Tm4Mn4Sn7 (I4/mmm) by ML-r2SCAN => incompressibility 71 GPa
CdCu2 (P-6m2, no. 187) by ML-r2SCAN => incompressibility 114 GPa
TiAs2O7 (P6_3/m, no. 176) by ML-r2SCAN => incompressibility 55 GPa
Se9F (R3, no. 146) by ML-r2SCAN+rVV10 => incompressibility 15.0 GPa